Estimates from a network trained on simulations for materials that may not exist

At the ML-r2SCAN meta-GGA level, CuO$_{3}$Y in Pnma (remark: without LO-TO splitting) shows a top optical phonon of 634 cm-1.
At the ML-HSE06+SOC level, GaSb/CdSe on GaSb(001) (remark: this method failed a lab check) shows an electron barrier from the first layer into the second of -0.64 eV.
According to ML-r²SCAN+U and r²SCAN+U+rVV10, Bi$_{2}$O$_{12}$V$_{3}$W$_{3}$ in Fdd2 has an electronic permittivity of 8.7.
At the ML-r2SCAN meta-GGA level, Mg5AgAu3 in P63/mcm shows an estimated band gap of 0.00 eV.
At the ML-r2SCAN meta-GGA level, the GaMn/amorphous ZrO$_{2}$ interface, with 4.5 interfacial O atoms per nm² (remark: a learned potential made the glass; this method failed a lab check) shows an effective work function of 4.47 eV.
According to ML-r2SCAN meta-GGA, a (1 1 $\bar{2}$)-oriented surface of CuSb$_{3}$Si$_{2}$ in Cc has a surface energy of 0.64 J/m2.
According to ML-r2SCAN meta-GGA, Ga$_{2}$SSi in I$\bar{4}$2d has an estimated band gap of 1.71 eV.
According to ML-r2SCAN meta-GGA, Au$_{6}$MgSrV$_{3}$ in I$\bar{4}$ has a plasma frequency of 1.96 eV.
At the ML-r²SCAN with HSE06 band edges level, a Cu-on-Al antisite defect (Cu$_{Al}$) in Al$_{3}$CuSe$_{2}$Si$_{2}$ in P$\bar{4}$m2 (in the growth that favours it most) (remark: further charges may be stable) shows a formation energy with Fermi level in mid gap of 1.31 eV.
At the ML-HSE06 hybrid DFT level, Dy12Mg4Cu4Se21S7 in P63 shows an electronic permittivity of 7.96.
According to ML-r²SCAN+rVV10, the hexagonal CdS(11$\bar{2}$0)/Ba$_{3}$SiO$_{5}$(110) interface, fit 2 (remark: this method failed a lab check) has a work of separation of 0.92 J/m².
According to ML-r2SCAN meta-GGA, Cu with Ca in solid solution (500 K) has a free energy of segregation to grain boundaries of -1.39 eV.